SiPt6O8 displays an ML-estimated bulk modulus B of 166 GPa.
O7 Sc2 Zr2 displays an ML-estimated melting temperature T_m of 2497 K.
Li0.2S0.8 displays an ML-estimated elastic constant C13 of 14.2 GPa.
MoC displays an ML-estimated Young's modulus of 450 GPa.
Na1 Te2 Y1 displays an ML-estimated band gap of 2.2 electron-volts.
C6INCl0.24F3.76 displays an ML-estimated volume per atom V₀ of 15.28 Å³ per atom.
Ba1.96Cd0.04HgS5 displays an ML-estimated coefficient of linear thermal expansion of 17 10⁻⁶/K.
La2ZrS4.85Se0.15 (space group Pnma, no. 62) displays an ML-estimated band gap of 2.1 electron-volts.